The following values are all machine-learning estimates of the named functional's results, rather than calculations or measurements. Some random noise has been added.

For the pair binding strength (energy by which the neutral pair lies below its separate neutral constituents) of the first-neighbour pair formed by Bi on the Si sublattice and a single Sb atom replacing Ge in SiGe, surrogate HSE06 yields 0.6 eV.
The surrogate HSE06 result for the total cluster binding energy of the vacancy-centred SiSe3V cluster in Ge (remark: all defects neutral) is about 6.3 eV.
Here the binding energy (drop in energy from two distant neutral defects to one neutral pair) for the first-neighbour pair formed by the N_Ge substitutional defect and substitutional Bi in Ge is given by surrogate HSE06 as 1.38 eV.
Evaluating the capture energy (drop in energy on adding one neutral interstitial to the neutral cluster) for a single SnV defect in germanium with the Ta_i defect attached with surrogate HSE06 gives 2.7 eV.
Evaluating the binding energy of the added interstitial for interstitial Ru attached to a single GeV defect in Si (remark: all defects neutral) with surrogate HSE06 gives 4.3 eV.
According to surrogate HSE06, the binding energy (neutral pair relative to its separate neutral parts, positive if bound) for the 1NN complex of Zn substituting for Si with an interstitial Ag atom in Si equals 1.8 eV.
The entry for one Pd atom in an interstitial position bound to a cluster of one Ga substituted next to a vacancy in germanium records the surrogate HSE06 neutral-interstitial binding energy as about 3.1 eV.
